MgMnS2 in Pmn21, No. 31 by ML-HSE06, on the structure from r2SCAN+rVV10 → electronic permittivity 4.35
TaTcS4 in Pmma, temperature: 300 by ML-r2SCAN+rVV10 → mean lattice thermal conductivity with one isotope of each element at 300 K by the Boltzmann equation in r2SCAN 47 W/(m K)